Properties predicted by machine learning for real and hypothetical materials

We ran ML-r2SCAN+rVV10 on a-Ta$_{0.8}$B$_{0.2}$O$_{2.3}$ (remark: a learned potential made the glass) and found that its Young's modulus (Y) is 84 GPa.
We ran ML-r2SCAN+rVV10 on a-Zr$_{0.28}$Hf$_{0.25}$Si$_{0.24}$Ge$_{0.23}$O$_{2}$ (remark: a learned potential made the glass) and found that its Young's modulus (Y) is 95 GPa.
We ran ML-r2SCAN+rVV10 on a-Hf$_{0.61}$Al$_{0.2}$Si$_{0.19}$O$_{x}$N$_{y}$ (N/(N+O) = 0.5) (remark: a learned potential made the glass) and found that its Young's modulus (Y) is 164 GPa.
We ran ML-r2SCAN+rVV10 on a-Ge$_{29}$S$_{15}$Se$_{34}$Te$_{22}$ (remark: a learned potential made the glass) and found that its Young's modulus (Y) is 17.1 GPa.
We ran ML-r2SCAN+rVV10 on a-As$_{20}$In$_{45}$Te$_{35}$ (remark: a learned potential made the glass) and found that its Young's modulus (Y) is 34.5 GPa.
We ran ML-r2SCAN on a-B$_{53}$Fe$_{40}$W$_{7}$ (remark: a learned potential made the glass; the modulus is about 15% above a fully relaxed glass's) and found that its Young's modulus (Y) is 243 GPa.
We ran ML-r2SCAN+rVV10 on amorphous Sb60Ga7Se18Sc15 (remark: a learned potential made the glass) and found that its Young's modulus (Y) is 38.1 GPa.
We ran ML-r2SCAN+rVV10 on a-Ga$_{8}$Ge$_{22}$S$_{70}$ (remark: a learned potential made the glass) and found that its Young's modulus (Y) is 16.5 GPa.
We ran ML-r2SCAN+rVV10 on a-Si$_{0.52}$Li$_{0.39}$B$_{0.09}$O$_{1.37}$ (remark: a learned potential made the glass) and found that its Young's modulus (Y) is 64 GPa.
We ran ML-r2SCAN+rVV10 on a-Zn$_{0.88}$In$_{0.07}$Al$_{0.05}$O$_{1.06}$ (remark: a learned potential made the glass) and found that its Young's modulus (Y) is 92 GPa.
When a-Ga$_{0.52}$Zn$_{0.39}$Al$_{0.09}$O$_{1.305}$ is calculated with ML-r2SCAN+rVV10 (remark: a learned potential made the glass), the Young's modulus (Y) is 102 GPa.
When a-Si$_{0.6}$B$_{0.29}$Al$_{0.11}$O$_{1.8}$ is calculated with ML-r2SCAN+rVV10 (remark: a learned potential made the glass), the Young's modulus (Y) is 54 GPa.
We ran ML-r2SCAN+rVV10 on a-B$_{57}$H$_{24}$Sr$_{19}$ (1.892 g/cm3) (remark: a learned potential made the glass) and found that its Young's modulus (Y) is 81 GPa.
We ran ML-r2SCAN+rVV10 on a-Ge$_{23}$In$_{32}$Se$_{45}$ (remark: a learned potential made the glass) and found that its Young's modulus (Y) is 37.0 GPa.
We ran ML-r2SCAN+rVV10 on amorphous K71Si15Mg8In6 oxide (remark: a learned potential made the glass) and found that its Young's modulus (Y) is 34.5 GPa.
We ran ML-r2SCAN+rVV10 on a-Si$_{0.83}$Ca$_{0.06}$B$_{0.06}$Zr$_{0.05}$O$_{x}$N$_{y}$ (N/(N+O) = 0.75) (remark: a learned potential made the glass) and found that its Young's modulus (Y) is 187 GPa.